Estimates, from a fitted model

Table. ML-estimated volume per atom [Å³].
H3In2O9V3 (P6_3/m, no. 176), 10.21
CoFe0.9Cr1.1O4, 10.37
RuAl0.2Sb0.8, 17.04
DyPd3Sn (Pm-3m, no. 221), 18.08
MgN2O2Si2, 10.96
Cd0.98Ag0.02F2, 13.12
Nd2CuSe3O10 (Pmna), 14.87
Cr2H6In3O14Rb, 12.28
CsFeO (I4/mmm, no. 139), 25.1
CeP3H10C2O3, 11.16
CoZr0.9Ce0.1, 16.63
MgPdZn, 15.85
CaP4Te2, 24.7
CaLaLiO6W, 12.33
Al3Ge3H3Mn2O14, 10.62
P2SbTm3, 24.0
K3InCO8, 15.24
Cd3Gd, 23.5
Cr3Ag3BrF15, 14.36
Na0.44Li1.56B3AsO8, 10.07
Sr3InRhO6 (R-3c), 13.85
GeS3V, 19.27
SmFeNi, 17.11
F5KPd2 (Imma, no. 74), 15.25